A fitted model's guesses (not first-principles results):

ML-HSE06 + spin-orbit coupling predicts that an AlAs0.625P0.375/In0.625Ga0.375P heterostructure (substrate: GaAs(001)) (remark: this method failed a lab check) has a ΔEc (In0.625Ga0.375P relative to AlAs0.625P0.375) of 0.07 eV.
ML-HSE06 + spin-orbit coupling gives a GaP/AlAs heterostructure (substrate: InP(110)) (remark: this method failed a lab check) a ΔEc (AlAs relative to GaP) of 0.49 eV.